crystal; symmetry; theory; K0 [GPa]
Y₅AsSe₄; Immm; ML-r2SCAN; 83